junction between NaSbO3 and BaZr0.5Ti0.5O3 on a (001) SrTiO3 substrate | an ML model of a dielectric-dependent hybrid + SOC (remark: this method failed a lab check) | VBM of NaSbO3 relative to BaZr0.5Ti0.5O3: -0.8 eV
junction between K0.5Ag0.5NbO3 and SrTiO3 on a (001) SrTiO3 substrate | an ML model of a dielectric-dependent hybrid + SOC (remark: this method failed a lab check) | VBM of K0.5Ag0.5NbO3 relative to SrTiO3: 0.3 eV
β-Al1.5In0.5O3/β-Ga2O3 on β-Al1.5Ga0.5O3(−201) | an ML model of a dielectric-dependent hybrid + SOC (remark: this method failed a lab check) | VBM of β-Al1.5In0.5O3 relative to β-Ga2O3: 0.0 eV
junction between SrTiO3 and KTa0.5Sb0.5O3 on a (001) SrTiO3 substrate | an ML model of a dielectric-dependent hybrid + SOC (remark: this method failed a lab check) | VBM of SrTiO3 relative to KTa0.5Sb0.5O3: 0.9 eV